Machine-learning estimates for materials that may not exist (not simulated directly):

When Ni alloyed with Mg (T = 400 K) is calculated with ML-DFT-r2SCAN, the GB segregation free energy is -0.61 eV.
We ran ML-DFT-HSE06 on a Te-site vacancy (VTe) in cubic HgSr₃Te₄ [P-43m] (remark: further charges may be stable) and found that its (0/-) level relative to the valence band maximum is 1.86 eV.
We ran ML-r2SCAN+rVV10 on amorphous Al12Se41Te47 (remark: a learned potential made the glass) and found that its density is 4.97 g cm⁻³.
We ran ML-DFT-r2SCAN on Ta4Si [C2/m] and found that its K_0 is 212 GPa.
We ran ML-DFT-r2SCAN on a film of MoCr on a-ZrO₂ (remark: a learned potential made the glass) and found that its work of separation W_sep without relaxation is 3.02 J/m2.
When a-Co₀.₆₈Mo₀.₂₁W₀.₁₁ is calculated with ML-DFT-r2SCAN (remark: a learned potential made the glass; the modulus is about 15% above a fully relaxed glass's), the E-modulus is 177 GPa.
We ran ML-DFT-r2SCAN on cubic GeHfNi [F-43m] (evaluated at temperature T = 300 K) and found that its lattice thermal conductivity κ_l in the absence of isotopic disorder is 22.4 W/(m K).
We ran ML-r2SCAN+rVV10 on CoSi₂(111)/monolayer PbI₂ and found that its ideal work of separation (unrelaxed) is 0.25 J/m2.
We ran ML-DFT-HSE06 on non-crystalline SiScOxNy (Si:Sc = 96:4, O:N = 92:8) (remark: a learned potential made the glass) and found that its estimated bandgap energy with band tails included is 5.18 eV.
We ran ML-DFT-r2SCAN on monoclinic C₂NO₂Sc₆ [C2/m] and found that its G-modulus is 116 GPa.
When In0.125Al0.125Ga0.75As0.625P0.375/GaAs on Ge(110) is calculated with ML-HSE06+SOC (remark: this method failed a lab check), the valence band offset of In₀.₁₂₅Al₀.₁₂₅Ga₀.₇₅As₀.₆₂₅P₀.₃₇₅ with respect to GaAs is -0.21 eV.
We ran ML-r2SCAN0 on CsYPt2O6 [P-4] and found that its static dielectric constant is 8.9.
We ran ML-DFT-r2SCAN on hexagonal CsHg₂Sn₆ [P-62m] and found that its K_0 is 28.5 GPa.
When K2SnThTe4 [P2/m] is calculated with ML-r2SCAN+rVV10, the effective mass of a hole (m*_h) is 0.67 m_0.
When amorphous Al0.6Pr0.4S1.5 on 4H-SiC is calculated with ML-r2SCAN with hybrid band edges (remark: a learned potential made the glass; this method failed a lab check; 4f levels left out), the conduction band offset of Al₀.₆Pr₀.₄S₁.₅ with respect to 4H-SiC is 0.55 eV.
We ran ML-DFT-r2SCAN on rhombohedral Fe₄InNb₂PdSc₂ [R3m] and found that its free-carrier plasma frequency is 2.13 eV.
When amorphous Fe46W48Si6 is calculated with ML-DFT-r2SCAN (remark: a learned potential made the glass; the modulus is about 15% above a fully relaxed glass's), the E-modulus is 186 GPa.
We ran ML-r2SCAN+rVV10 with HSE06 band edges on the interface between Sn(100) and rutile-structured GeO₂(100) and found that its φ_Bn is -0.30 eV.
When monolayer BiOI on TiTe2 is calculated with ML-r2SCAN+rVV10 with HSE06 band edges (remark: this method failed a lab check), the φ_Bn is 0.18 eV.
We ran an ML model of a dielectric-dependent hybrid+SOC on PbTiO3/LaScO3 on BaSnO3(001) (remark: this method failed a lab check) and found that its conduction band offset of LaScO₃ with respect to PbTiO₃ is 2.73 eV.
We ran ML-r2SCAN+rVV10 on orthorhombic NiPdSb₂ [Cmcm] and found that its formation energy per atom is -0.29 eV atom⁻¹.
We ran ML-r2SCAN+rVV10 on orthorhombic CaNb₂O₄(010)/trigonal La₂O₃(0001) (remark: this method failed a lab check) and found that its work of separation (WoS) is 0.93 J/m2.
We ran ML-DFT-r2SCAN on the (1 0 1) orthorhombic AgBaSb surface [Pnma] and found that its valence band maximum below the vacuum level is 2.57 eV.
We ran ML-DFT-r2SCAN on tetragonal GeLaNNi [P4/nmm] and found that its estimated bandgap is 0.00 eV.
We ran ML-r2SCAN+rVV10 with HSE06 band edges on O-site Cl (ClO) in monoclinic Ag₂MnO₄Zn [P2/c] (remark: further charges may be stable) and found that its (+/0) level relative to the valence band maximum is 1.61 eV.
We ran ML-DFT-HSE06 on Ga-site Nb (NbGa) in tetragonal GaO₅ScSi [P4mm] (remark: further charges may be stable) and found that its (+/0) level relative to the valence band maximum is 4.03 eV.
We ran ML-DFT-r2SCAN on tetragonal AlGa₂V [I-4m2] and found that its resistivity ρ at 300 K is 28.6 μΩ-cm.
When non-crystalline Ge₀.₃₉As₀.₁₃Te₀.₁₅Se₀.₃₃ is calculated with ML-DFT-HSE06 (remark: a learned potential made the glass), the estimated E_g (without band tails) is 1.59 eV.
When monoclinic IrN₂S₂ [C2/m] is calculated with ML-r2SCAN+rVV10, the estimated bandgap is 0.46 eV.
When the (1 0 -1) monoclinic InPd₂Sb surface [P2₁/c] is calculated with ML-DFT-r2SCAN, the work function φ is 4.49 eV.
When monoclinic O₁₃Pb₄Sn₂TeTi [P2₁] is calculated with ML-DFT-r2SCAN (remark: without LO-TO splitting), the highest Γ-point phonon frequency is 781 1/cm.
We ran ML-DFT-r2SCAN on YMg3AsP2 [Pnma] and found that its effective mass of a hole (m*_h) is 0.52 m_0.